Output of a DFT surrogate (not simulated directly):

a film of ErH2 on GaAs(110) was studied in ML-DFT-r2SCAN, where its interface energy per unit area equals 0.14 J m-2.
Within ML-DFT-r2SCAN, largely disordered CaTi/a-Al2O3, with 4.5 interfacial O atoms per nm² (remark: a learned potential made the glass; this method failed a lab check) is found to have an effective work function (EWF) of 3.16 eV.
Within ML-r2SCAN+rVV10, Se0.41S0.31Ag0.2Ge0.08 glass (remark: a learned potential made the glass) is found to have a Young's modulus (Y) of 25.0 GPa.
Within ML-r2SCAN+U+rVV10 and HSE06, tetragonal Ba4Sn3MoO12 (space group I4/mmm) is found to have a total (electronic + ionic) dielectric constant of 19.9.
GaN with an a-Tm0.8Ta0.2O1.7 overlayer was studied in ML-r2SCAN with hybrid band edges (remark: a learned potential made the glass; this method failed a lab check; 4f levels left out), where its CBM of Tm0.8Ta0.2O1.7 relative to GaN equals 1.63 eV.
Within ML-r2SCAN+rVV10, glassy Hf21Nb5.8Si5.5O67.6 (remark: a learned potential made the glass) is found to have a Young's modulus (Y) of 116 GPa.
amorphous B55Si27Na14Zn4 oxide was studied in ML-r2SCAN+rVV10 (remark: a learned potential made the glass), where its formation energy per atom (E_form) equals -2.61 eV per atom.
a rhombohedral HfMo4C5(01-12) slab (space group R-3m) was studied in ML-DFT-r2SCAN, where its vacuum work function equals 4.28 eV.
tetragonal Ca4Pt (space group I4/m) was studied in ML-DFT-r2SCAN, where its ρ(300 K) equals 18.6 μΩ cm.
Bi dissolved in Cu at 500 K was studied in ML-DFT-r2SCAN, where its grain boundary segregation free energy equals -1.04 eV.
Within ML-DD-RSH-CAM, V on In's site in InBO3 (space group R-3c) (remark: further charges may be stable) is found to have a (0/-) CTL above the VBM of 4.95 eV.
hexagonal SrMg7Ga9Bi16 (space group P63/mmc) was studied in ML-r2SCAN+rVV10, where its plasma energy equals 2.14 eV.
Within ML-r2SCAN+rVV10, bcc Cr(110)/monoclinic Cu2GeS3(010) (remark: this method failed a lab check) is found to have a work of separation (WoS) of 2.95 J m-2.
amorphous Mo79Ba18B3 oxynitride with 47% N was studied in ML-r2SCAN+rVV10 (remark: a learned potential made the glass), where its density equals 5.51 g/cm³.
Within ML-r2SCAN+rVV10 with HSE06 band edges, PdSe2 monolayer in contact with Ir(110) (remark: this method failed a lab check) is found to have a Schottky barrier height for electrons of 1.04 eV.
crystalline GaN/a-HfO2 was studied in ML-DFT-r2SCAN (remark: a learned potential made the glass), where its work of separation with slabs frozen at the interface geometry equals 2.18 J m-2.
Sr3LaCo2Ta2O12 (space group Pm) was studied in ML-r2SCAN+U, where its estimated VBM–CBM gap equals 0.58 eV.
Within ML-DD-RSH-CAM, a selenium vacancy (VSe) in orthorhombic ordered Mg0.75Zn0.25Se (space group Pmmm) (remark: further charges may be stable) is found to have a (+/0) CTL above the VBM of 2.05 eV.
Within an ML model of a dielectric-dependent hybrid + spin-orbit coupling, a SrxPb1−xTiO3 (x = 0.5)/KNbO3 heterostructure, (001) orientation, at the in-plane lattice constant of KTaO3 (remark: this method failed a lab check) is found to have a CBM of KNbO3 relative to Sr0.5Pb0.5TiO3 of -0.60 eV.
monoclinic LiYSi2O6 (space group C2/c) was studied in ML-DFT-r2SCAN, where its formation energy equals -3.22 eV per atom.
half-Heusler DyNiSb(100) grown on orthorhombic Sr2Sn(001) was studied in ML-r2SCAN+rVV10 with HSE06 band edges (remark: 4f levels left out), where its VBM of DyNiSb relative to Sr2Sn equals -0.14 eV.
a tetragonal La2Ir3(100) slab (space group P4/m) was studied in ML-DFT-r2SCAN, where its surface energy per unit area equals 1.30 J m-2.
The (11-28) surface of Ba3SbBO3 (space group P63/mmc) was studied in ML-r2SCAN+rVV10, where its VBM depth below vacuum equals 2.76 eV.
Within ML-r2SCAN+rVV10 with HSE06 band edges, InSe monolayer in contact with Re(0001) (remark: this method failed a lab check) is found to have a Schottky barrier height for electrons of 0.68 eV.